Output of a DFT surrogate (not calculations):

At the ML-r2SCAN+rVV10 with HSE06 band edges level, an iridium(111)/lead tungstate (101) (scheelite structure) stack shows a Schottky barrier to the conduction band of 2.38 eV.
According to ML-r2SCAN+rVV10 with HSE06 band edges, an iridium(001)/silicon carbide (112̄0) (4H structure) stack has a Schottky barrier to the conduction band of 1.78 eV.
According to ML-r2SCAN+rVV10 with HSE06 band edges, Cu(111) on BaF2(110) (fluorite structure) has a Schottky barrier to the conduction band of 4.08 eV.
According to ML-r2SCAN+rVV10 with HSE06 band edges, a lanthanum(111)/Al₂SiO₅(001) (andalusite structure) stack has a Schottky barrier to the conduction band of 2.35 eV.